Rough figures, taken from calculations and perturbed at random.

Entry for Ge on Al's site next to Ge on Al's site in α-Al2O3 (R-3c): approximate r2SCAN metastable transition level above valence band (-2/-3) = about 7.6 eV.
Checked the approximate r²SCAN (VASP, relaxed) segregation energy from the bulk for sample 1 of the contact of amorphous Ti0.33Si0.67 on silicon with Si replaced by Al at plane 2, site 3 (4 Si neighbours) and got -1.2 eV.
Density functional theory with approximate r2SCAN puts the segregation energy per defect for a Σ11(113) grain boundary in Rh with B for its tight atom at -0.62 eV.
The short answer is that the approximate r2SCAN binding energy (positive if they attract) (N_O(+3) + Si_Y(+1) → N_O–Si_Y(+4)) for a nearest-neighbor N_O–Si_Y pair in cubic yttrium oxide (Ia-3) is 1.53 eV.
With approximate HSE06, the migration barrier (along [0 0 1]) for V_Sn-mediated Ta_Sn diffusion in rutile tin dioxide (charge state -3) is about 3.66 eV.
Checked the approximate HSE06 metastable transition level below conduction band (+2/+1) for a nearest-neighbor C_O–C_O pair in ordered Hf0.5Zr0.5O2 (Pc, compositionally ordered alloy) (remark: a level of C_O–C_O may be missing) and got 2.16 eV.
For Si diffusing interstitially in monoclinic zirconia (charge state +4), the approximate r2SCAN upper bound on the migration barrier (in all three dimensions) is about 3.44 eV.
Approximate HSE06 + spin-orbit coupling puts the electron barrier from the first layer into the second for a Ga0.0625Al0.9375Sb/Al0.0625In0.9375As heterostructure on Al0.375Ga0.625Sb(001) at -1.29 eV.
Within the approximate HSE06 approximation, the binding energy (positive if they attract) (between neutral defects) for a nearest-neighbor Sc_Al–Ti_Al pair in wurtzite aluminum nitride takes the value about 0.46 eV.
Our approximate PBE0 estimate of the transition level above valence band (0/-1) for a nearest-neighbor Ge_Si–Hf_Si pair in α-quartz silica is 7.35 eV.
